formula; space group; case; functional; result
La3Gd3TaRu8NO30; P-1; -; ML-r²SCAN+U+rVV10; speed of longitudinal sound waves 5.76 km s⁻¹
Gd2Y2MnS6O; Pbcm; T/K = 300; ML-r2SCAN; median free path of the heat carriers 10.2 nm